Calculated results with some random noise added

crystal	space group	case	theory	remark	result
zinc-blende ZnSe	-	missing zinc atom beside aluminum replacing a zinc atom	approximate HSE06	-	binding energy (positive if they attract) (Fermi level at mid-gap) 0.6 eV
4H-SiC	-	Al on Si's site next to Be on Si's site	approximate HSE06	-	ε(-2/-3) − E_V 1.94 eV
SiGe, ordered as zinc blende (the real alloy is random)	-	C in place of one Si atom paired with a vacancy on the Si site	approximate HSE06	C_Si–v_Si can rearrange into a lower defect; C_Si(0) can rearrange into a lower defect	pair binding energy for a Fermi level at mid-gap -0.1 eV
polar orthorhombic HfO2	-	fluorine at an oxygen site next to substitutional magnesium on the hafnium sublattice	approximate HSE06	-	binding energy (attraction positive) for F_O(+1) + Mg_Hf(-2) → F_O–Mg_Hf(-1) 0.33 eV
cubic diamond (C)	-	Al atom occupying a C site paired with Sn at a C site	approximate HSE06	-	binding energy (attraction positive) for Al_C(0) + Sn_C(0) → Al_C–Sn_C(0) 0.25 eV
cubic In2O3	-	first-neighbour pair formed by Ga occupying one In site and the In monovacancy	approximate HSE06	Ga_In–v_In(+2) can rearrange into a lower defect; the host may rearrange around Ga_In–v_In(+2); the host may rearrange around Ga_In–v_In(+1)	+2/+1 thermodynamic level below the CBM 2.11 eV
anatase TiO2	-	Al replacing a Ti atom next to Y in place of one Ti atom	approximate HSE06	the host may rearrange around Al_Ti–Y_Ti(+1); a lower state of Al_Ti–Y_Ti(+1) may be missing; the host may rearrange around Y_Ti(+1)	binding energy (positive if they attract) (Al_Ti(0) + Y_Ti(+1) → Al_Ti–Y_Ti(+1)) 1.35 eV
InGaAs2	P-4m2	interstitial Ag diffusion, ordered zinc-blende, charge +1	approximate r2SCAN	-	migration barrier (in all three dimensions) 0.76 eV
hexagonal La2O3	-	single Y atom replacing La next to one Al atom in place of a host La atom	approximate HSE06	the host may rearrange around Al_La–Y_La(+1)	pair binding energy at total charge +1 -0.27 eV
wurtzite AlN	P63mc	Be_Al-V_Al complex	approximate HSE06	Be_Al–v_Al(+2) can rearrange into a lower defect; the host may rearrange around Be_Al–v_Al(+2); Be_Al–v_Al can rearrange into a lower defect; v_Al can rearrange into a lower defect	pair binding energy for a Fermi level at the valence band's top 2 eV
HfZrO4	Pc	Ga atom occupying a Hf site next to W at a Hf site, an ordered alloy	approximate HSE06	some electrons of Ga_Hf–W_Hf(-4) may be the host's own; some electrons of Ga_Hf–W_Hf(-7) may be the host's own; Ga_Hf–W_Hf(-7) may not be converged; the host may rearrange around Ga_Hf–W_Hf(-7); a level of Ga_Hf–W_Hf may be missing	(-4/-7) level measured from the valence band maximum 5.2 eV
sapphire (Al2O3)	-	C at a site normally held by Al as a nearest neighbour of Zn occupying one Al site	approximate HSE06	-	+1/0 charge-state transition energy above the VBM 1.39 eV
h-BN	P63/mmc	vacant N site	approximate HSE06	-	transition level above valence band (+1/0) 3.61 eV
zinc-blende GaP	F-43m	Ga vacancy	approximate HSE06	v_Ga can rearrange into a lower defect	transition level above valence band (-2/-3) 0.71 eV
wurtzite GaN	-	F on N's site next to interstitial F	approximate HSE06	F_i can rearrange into a lower defect	binding energy with the Fermi level at the valence band's top 1.64 eV
zircon (ZrSiO4)	-	vacancy of Zr next to interstitial H	approximate HSE06	the host may rearrange around v_Zr–H_i(+2); a lower state of v_Zr–H_i(+2) may be missing; the host may rearrange around v_Zr–H_i(+1)	+2/+1 charge-state transition energy above the VBM 0.78 eV